# Neural-network predictions (not calculations)

With ML-r2SCAN with hybrid band edges, we obtain for an a-Ti₀.₉La₀.₁O₁.₉₅ gate dielectric on SiGe₃ (remark: a learned potential made the glass; this method failed a lab check) a conduction band offset (Ti₀.₉La₀.₁O₁.₉₅ relative to SiGe₃) of 0.87 eV.
Calculations on the (100) surface of PdInBi (Cmcm) with ML-r2SCAN+rVV10 yield an E_vac − E_F of 4.34 eV.
Calculations on AlGaSb₂(001) contacted by ErS with ML-r²SCAN yield an interfacial energy γ of 0.27 J m-2.
Calculations on InAlAs₂(110) contacted by TaB₂ with ML-r²SCAN yield an interfacial energy γ of 1.38 J m-2.
With ML-r2SCAN+rVV10, we obtain for the Hf(0001)/Sc₂Si₂O₇(111) (thortveitite structure) interface (remark: this method failed a lab check) a separation work of 2.05 J m-2.
Calculations on MnAlO2 (R-3m) with ML-r2SCAN, quasi-harmonic to first order yield a r²SCAN orientation-averaged coefficient of linear thermal expansion at room temperature of 8.5 ppm/K.
With ML-r²SCAN, we obtain for the (0 1 1̄) facet of ordered Sr₄.₅Ca₁.₅Be₃AlO₁₅ (#2) a sulfur adsorption energy calculated with the r²SCAN functional of -0.68 eV.
With ML-r2SCAN with HSE06's shift, we obtain for amorphous Hf49Lu43Sr8 oxynitride with 22% N (remark: a learned potential made the glass; this method failed a lab check) an estimated optical band gap (Tauc) of 3.83 eV.
Calculations on the interface of InₓGa₁₋ₓAs (x = 0.5625) with AlAs₁₋ₓSbₓ (x = 0.625), coherently strained to (001)-oriented InP with ML-HSE06 + SOC (remark: this method failed a lab check) yield a barrier height for electrons going from In₀.₅₆₂₅Ga₀.₄₃₇₅As to AlAs₀.₃₇₅Sb₀.₆₂₅ of 0.92 eV.
With ML-HSE06 + SOC, we obtain for In0.5625Al0.4375As0.1875P0.8125/In0.75Ga0.25P on In0.8125Ga0.1875P(110) (remark: this method failed a lab check) a barrier height for holes going from In₀.₅₆₂₅Al₀.₄₃₇₅As₀.₁₈₇₅P₀.₈₁₂₅ to In₀.₇₅Ga₀.₂₅P of -0.10 eV.
Calculations on the (2 1 0) facet of Ag₃InPd₄Sr₈ (#123) with ML-r²SCAN yield a surface formation energy of 0.61 J m-2.
With ML-r2SCAN+rVV10, we obtain for the (1 1 1) facet of CaCdCs₂P₂ (#115) (from the bulk band edges) a valence band maximum below the vacuum level of 2.63 eV.